Surrogate-model predictions (not simulated directly).

Within ML-r2SCAN meta-GGA, RbMgBO3 (C2/m) is found to have an estimated energy band gap of 4.43 eV.
BaHfWO₆ (P312) was studied in ML-r2SCAN meta-GGA, where its electron effective mass equals 2.27 mₑ.